Surrogate-model predictions

When Fm-3m YPo(100) on Fm-3m Ag(100) is calculated with ML-estimated r2SCAN+rVV10, the work of separation W_sep is 1.26 J/m2.

We ran ML-estimated r2SCAN+rVV10 on Ti-terminated 211 MAX-type Ti₂AlC(0001) covered by Rh(001) (remark: this method has passed no lab check, and failed one on pairs that react) and found that its work of separation W_sep is 6.51 J/m2.